Values estimated by a neural network for materials that may not exist

Calculations on melt-quenched amorphous Nb22.6Ta3.1W2.5O71.8 with ML-r2SCAN+rVV10 (remark: a learned potential made the glass) yield a Young's modulus of 59 GPa.